A fitted model's guesses for possibly hypothetical materials

ML-DFT (r2SCAN) predicts that Ta2FeAgSnIrRu [F-43m] has a vib. free energy (200 K) of 3.2 meV/atom.